Surrogate-model predictions

quartz (SiO2) (P3221), F on O's site next to Na on Si's site by ML-estimated HSE06 → binding energy of the pair in charge state -2 4.72 eV
rock-salt MgO, Li_Mg-Cu_i complex by ML-HSE06 → binding energy (attraction positive) for Li_Mg(-1) + Cu_i(-1) → Li_Mg–Cu_i(-2) -0.02 eV